compound, symmetry, theory, imaginary part of the interband dielectric function at 1 eV
tetragonal GdRu4Ge4, I4_1/acd, ML-r²SCAN, 25.0
monoclinic Ag5Bi6, C2/m, ML-r²SCAN+rVV10, 55.9
Y5CuIn4, P4/mmm, ML-r²SCAN, 27.8
tetragonal SnSiP, P4/nmm, ML-r²SCAN, 7.0
orthorhombic La5IrGe2, Pbam, ML-r²SCAN, 27.6
tetragonal La8Cu3Au, P4/mmm, ML-r²SCAN, 36.9
TaFeIrIn, F-43m, ML-r²SCAN, 26.6
tetragonal Y2In7Cu5Bi2, I-4, ML-r²SCAN, 59
monoclinic Fe12SnPt5Rh9, C2/m, ML-r²SCAN, 34.2
Sr4Al2Zn4Ni9Mo3, P2/m, ML-r²SCAN, 33.6
orthorhombic PtZn5In2, Pbam, ML-r²SCAN, 55.8
trigonal PdPt2Au8, P3_221, ML-r²SCAN, 23.1
tetragonal La2TiCu4Si3, P-4m2, ML-r²SCAN, 29.0
trigonal Zn2TiMoN4, P3m1, ML-r²SCAN, 4.05
orthorhombic Ba3Zn3Ga2, Cmcm, ML-r²SCAN, 26.4
orthorhombic Ca3Ga3SiAg2Mo2, Pmmn, ML-r²SCAN, 23.5
triclinic BaIn2Ge, P-1, ML-r²SCAN, 27.2
tetragonal Mg4Pd, I4/m, ML-r²SCAN, 43.2
Hf2SiAs2, R-3m, ML-r²SCAN+rVV10, 21.7
Y6Zn5Mg, Cmmm, ML-r²SCAN, 11.4
hexagonal Y3Mg3PtAu2, P-62m, ML-r²SCAN, 28.6
tetragonal SrIr4Ga2, P4_2/mnm, ML-r²SCAN, 29.5
MoCuP2, Pnma, ML-r²SCAN, 24.4
hexagonal HoPdTl, P-62m, ML-r²SCAN, 26.7
monoclinic La2Rh2In, C2/c, ML-r²SCAN, 34.9
orthorhombic Y3IrSi2, Pnma, ML-r²SCAN, 26.0
monoclinic GeV2O2S4, C2/m, ML-r²SCAN+rVV10, 6.2
tetragonal NpPd2Ni2, I4/mmm, ML-r²SCAN, 41.9
monoclinic PtTe5, P2/m, ML-r²SCAN+rVV10, 57
orthorhombic Ba2AuGa3, Fmmm, ML-r²SCAN, 29.3
monoclinic Ti8Ni12Rh15, C2, ML-r²SCAN, 48.9
AgHfNiRh, Amm2, ML-r²SCAN, 36.8